silicon with an amorphous SixGe1−xO2 (x = 0.6) overlayer by ML-r2SCAN with hybrid band edges (remark: a learned potential made the glass; this method failed a lab check) => electron barrier height 2.04 eV
4H-SiC with an amorphous Tb0.8Ta0.2O1.7 overlayer by ML-r2SCAN with hybrid band edges (remark: a learned potential made the glass; this method failed a lab check; 4f levels left out) => electron barrier height 0.14 eV